Approximate values: calculated results with some random noise added.

The approximate r2SCAN result for the E_rel (lowest found at r = 3.92 Å, q = +1, zero at the nearest pair) of the In(Hf)-V(O) associate in baddeleyite-type HfO2 is 0.46 eV.
Q: What is the approximate r2SCAN E_rel (lowest found at r = 4.57 Å, q = +2, zero at the nearest pair) for the F(O)-Nb(Zr) associate in monoclinic ZrO2? A: about -0.20 eV.
For reference, the approximate r2SCAN E_rel (lowest found at r = 4.98 Å, q = 0, zero at the nearest pair) for the C(O)-W(Hf) associate in monoclinic HfO2 (P21/c) (remark: C_O–W_Hf can rearrange into a lower defect) is about 3.67 eV.
Q: What is the approximate r2SCAN E_rel (lowest found at r = 3.73 Å, q = +2, zero at the nearest pair) for Be on Ga's site next to a vacancy of N in wurtzite GaN (P63mc)? A: 0.94 eV.
For the As(Si)-Pt(Si) associate in Si-I, the E_rel (lowest found at r = 3.85 Å, q = -1, zero at the nearest pair) expected from approximate r2SCAN is about 0.22 eV.
The E_rel (lowest found at r = 5.08 Å, q = -1, zero at the nearest pair) that approximate r2SCAN assigns to the Nb(Mo)-Se(S) associate in 2H-MoS2 (P63/mmc) is 0.01 eV.
For a system consisting of the C(O)-Si(Ga) associate in beta-Ga2O3, the approximate r2SCAN E_rel (lowest found at r = 3.57 Å, q = -1, zero at the nearest pair) is about 0.13 eV.
System: the Al(Ge)-S(Ge) associate in Ge-I; functional: approximate r2SCAN; E_rel (lowest found at r = 4.01 Å, q = +1, zero at the nearest pair): about 0.44 eV.
Approximate r2SCAN puts the E_rel (lowest found at r = 3.65 Å, q = +1, zero at the nearest pair) for the Cl(O)-In(Ga) associate in beta-Ga2O3 (C2/m) at about -0.26 eV.
Method: approximate r2SCAN; property: E_rel (lowest found at r = 3.64 Å, q = +2, zero at the nearest pair); structure: the Hf(Al)-O(N) associate in wurtzite AlN; value: about -0.27 eV.
With the approximate r2SCAN functional, the E_rel (lowest found at r = 3.35 Å, q = 0, zero at the nearest pair) for the F(O)-Ga(Ge) associate in rutile GeO2 (P42/mnm) works out to 0.42 eV.
For the Mg(B)-Si(B) associate in cubic BN, we find the approximate r2SCAN E_rel (lowest found at r = 3.61 Å, q = 0, zero at the nearest pair) to be about 0.45 eV.
Method: approximate r2SCAN; property: E_rel (lowest found at r = 2.52 Å, q = +2, zero at the nearest pair); structure: the Ge(C)-O(C) associate in C (Fd-3m); value: about 1.99 eV.
The approximate r2SCAN data give the E_rel (lowest found at r = 4.68 Å, q = +4, zero at the nearest pair) for the V(O)-V(O) associate in antiferrodistortive SrTiO3 (remark: sensitive to the host's soft mode; the perfect host can distort, which the reference lacks; v_O–v_O(+4) may not be converged) as about 0.11 eV.
For F on O's site next to Y on Hf's site in monoclinic HfO2 (P21/c), the approximate r2SCAN E_rel (lowest found at r = 3.73 Å, q = 0, zero at the nearest pair) is 0.37 eV.
We report the approximate r2SCAN E_rel (lowest found at r = 4.94 Å, q = 0, zero at the nearest pair) for the Al(Hf)-F(O) associate in ferroelectric orthorhombic HfO2 as 0.27 eV.
Density functional theory with approximate r2SCAN puts the E_rel (lowest found at r = 4.7 Å, q = 0, zero at the nearest pair) for the F(O)-Na(Mg) associate in MgO (Fm-3m) at 0.3 eV.
Note that the approximate r2SCAN E_rel (lowest found at r = 4.02 Å, q = -1, zero at the nearest pair) for the N(O)-Sn(Hf) associate in monoclinic HfO2 (P21/c) is 0.24 eV.
